A fitted model's guesses for possibly hypothetical materials (not first-principles results)

When La2Zn2BN3 (Imm2) is calculated with ML-hybrid DFT (HSE06), the estimated VBM–CBM gap is 0.0 eV.
When KY12V2Zn20CdCl3 (P-1, triclinic) is calculated with ML-hybrid DFT (HSE06), the estimated VBM–CBM gap is 0.0 eV.
When Cs2BeH4 (I4/mmm) is calculated with ML-GW (G0W0@r2SCAN), the estimated VBM–CBM gap is 5.9 eV.
We ran ML-hybrid DFT (HSE06) on HgMg(SeCN)4 (I-4, tetragonal) and found that its estimated VBM–CBM gap is 3.5 eV.
When CaI2·6H2O (P321, trigonal) is calculated with ML-hybrid DFT (HSE06), the estimated VBM–CBM gap is 4.6 eV.
When Ta3Ti16Co6O44 (P42/mnm) is calculated with ML-hybrid DFT (HSE06), the estimated VBM–CBM gap is 0.7 eV.
We ran ML-hybrid DFT (HSE06) on CaBiO2I (Cmcm, orthorhombic) and found that its estimated VBM–CBM gap is 3.9 eV.
We ran ML-hybrid DFT (HSE06) on GaGe2P (Pmm2, orthorhombic) and found that its estimated VBM–CBM gap is 1.0 eV.
When Rb3Li2PdBr9 (rubidium lithium palladium bromide) (P-3m1, trigonal) is calculated with ML-hybrid DFT (HSE06), the estimated VBM–CBM gap is 1.0 eV.
When Na3PO3Se (R3c, rhombohedral) is calculated with ML-hybrid DFT (HSE06), the estimated VBM–CBM gap is 4.8 eV.
When Li2BiTaF8 (P-43m) is calculated with ML-hybrid DFT (HSE06), the estimated VBM–CBM gap is 2.3 eV.
When MgS3O9 (C2, monoclinic) is calculated with ML-GW (G0W0@r2SCAN), the estimated VBM–CBM gap is 7.0 eV.